Task: estimate the ML-HSE06+SOC result for the junction between Al0.25Ga0.75Sb and InAs0.375P0.1875Sb0.4375, (001) orientation, at the in-plane lattice constant of AlSb (remark: this method failed a lab check).
Answer: conduction band offset (InAs0.375P0.1875Sb0.4375 relative to Al0.25Ga0.75Sb) -0.8 eV

Q: What does ML-r2SCAN+rVV10 with HSE06 band edges give for a CoAl(110) coating on Y2SiO5(001) (X2 oxyorthosilicate type)?
A: The E_c − E_F at the interface is 3.2 eV.

Task: estimate the ML-r²SCAN result for K5ZnH7 in No. 62.
Answer: m_h* 5 mₑ

Q: What does ML-r2SCAN, quasi-harmonic to first order give for Ba2VCuAg2S4 in No. 67?
A: The mean linear thermal expansion coefficient at 300 K from r2SCAN is 18 ppm/K.

Task: estimate the ML-r2SCAN+rVV10 result for Mo3Sb5Te2 in No. 160.
Answer: predicted E_gap 0.3 eV

Q: What does ML-r²SCAN give for the (103) surface plane of NiMg in No. 82?
A: The γ_surf is 1.3 J/m².

Task: estimate the ML-HSEsol result for NaGe10MoTe8Se4 in No. 156.
Answer: predicted E_gap 0.6 eV

Q: What does an ML model of a dielectric-dependent hybrid+SOC give for the junction between LaAl0.25Sc0.75O3 and KNbO3, (001) orientation, at the in-plane lattice constant of LaGa0.25In0.75O3 (remark: this method failed a lab check)?
A: The conduction band offset (KNbO3 relative to LaAl0.25Sc0.75O3) is -3.2 eV.

Q: What does ML-r²SCAN give for Y6AlZn in No. 187?
A: The ΔH_f is -0.2 eV atom⁻¹.

Q: What does ML-r2SCAN+rVV10 give for Mg2PN3(100) on Cu3VSe4(110) (remark: this method failed a lab check)?
A: The work of separation per unit area is 0.9 J/m².

Q: What does ML-r²SCAN give for Sr3SnS4 in Pm-3m?
A: The electronic part of the relative permittivity at the r²SCAN level is 8.

Q: What does ML-r2SCAN+rVV10 give for an Os(0001) coating on TiO2(001) (anatase structure) (remark: this method failed a lab check)?
A: The interface separation energy is 1.5 J/m².